Surrogate-model predictions

Q: What does estimated r2SCAN+rVV10 give for Pm-3m Ti3InN(110) on P4/nmm NdOCl(001) (remark: this method failed a lab check: work of separation)?
A: The separation work is 1.2 J m⁻².

Task: estimate the estimated r2SCAN+rVV10 result for TbMg (100) [Pm-3m]/PrOBr (001) [P4/nmm] (remark: this method failed a lab check: work of separation).
Answer: separation work 0.7 J m⁻²